Estimates, from a fitted model

Columns: ML-estimated high-frequency permittivity; ML-estimated Debye temperature [kelvin]; ML-estimated enthalpy of formation [eV/atom]
As₄Ga₃Rb₃ is 7.6, 216, -0.55
Ru₃Hf₂S₁₀ is 12.6, 284, -1.01
DyHfO3 is 4.45, 402, -3.74
CoZn₂Se₃ is 6.7, 256, -0.64
Lu₂BaO₄ is 3.94, 359, -3.64
AsCo₃B₄S₁₂ is 6.7, 330, -0.49
Hf₃Na₁₅BAs₁₀ is 6.7, 226, -0.62
V₄GeO₈ is 5.9, 585, -2.44
InNa₅S₄ is 3.76, 276, -1.20
Yb0.99Lu0.01F3 is 2.40, 363, -4.21
F₃N is 1.84, 139, -0.56
BaCr₂H₄O₉ is 3.47, 291, -1.71
Cs₀.₉₅Rb₀.₀₅Cl is 2.59, 168, -2.30
Yb₀.₉₂Y₀.₀₈O is 8.5, 363, -3.23
Bi₀.₁₆Sc₀.₈₄VO₄ is 4.65, 437, -2.87
HgGe₂Pt₂Se₅ is 12.7, 186, -0.43